The following values are all machine-learning estimates of the named functional's results, rather than calculations or measurements. Some random noise has been added.

Evaluating the interface segregation energy (referenced to the dopant inside the semiconductor, negative if the best interface site attracts it) for Te substituting for Si located at the Si(001)/LaSn₃ (relaxed from COD 5910073) boundary (remark: an idealized interface) with estimated DFT (r2SCAN) gives about -2.55 eV.
Evaluating the solute segregation energy (energy with the dopant at its preferred interface site less that with it in the semiconductor) for a single Ni interstitial sitting between the TiB₂ film and the Si(111) surface (remark: an idealized interface) with estimated DFT (r2SCAN) gives -1.83 eV.
What does estimated DFT (r2SCAN) give for the segregation energy (dopant energy at the best interface site minus that inside the semiconductor) of Te at a site normally held by Ge at an interface site in the TaSi₂/Ge(111) stack (remark: an idealized interface)? -1.9 eV.
For substitutional In on the Si site where ScGe meets Si(001) (remark: an idealized interface), we find the estimated DFT (r2SCAN) minimum segregation energy (interface minus semiconductor interior, at the most favourable site) to be about -1.5 eV.
The estimated DFT (r2SCAN) data give the segregation energy per dopant atom for an interface between LaGa₂ (relaxed from COD 8101139) and Si(110) containing an interstitial Co atom (remark: an idealized interface) as -1.86 eV.
Question: For YSi on SiGe(001) with the Mo_i defect at the interface (remark: an idealized interface), what is the segregation energy (minimum dopant energy over interface sites minus its energy within the semiconductor) in estimated DFT (r2SCAN)? Answer: -2.74 eV.
